Learned estimates of DFT results for possibly hypothetical materials

Sn6Pt2Ni (P4bm, No. 100); ML-DFT-r2SCAN; plasma frequency: 4.7 eV
Ca3Cu2Zn2Bi4 (P-3m1); ML-r2SCAN+rVV10; plasma frequency: 1.2 eV
CoTmGe (Pnma, No. 62); ML-DFT-r2SCAN; plasma frequency: 1.8 eV
SiGeRu10 (P31m, No. 157); ML-DFT-r2SCAN; plasma frequency: 4.0 eV
Al4Au2Sc3 (C2/m, No. 12); ML-DFT-r2SCAN; plasma frequency: 3.5 eV
AlLa6Sb2 (P4/mmm, No. 123); ML-DFT-r2SCAN; plasma frequency: 2.4 eV
Sr3Pd8Au (R-3m); ML-DFT-r2SCAN; plasma frequency: 2.9 eV
AlLa3PO (P21/m, No. 11); ML-r2SCAN+rVV10; plasma frequency: 1.9 eV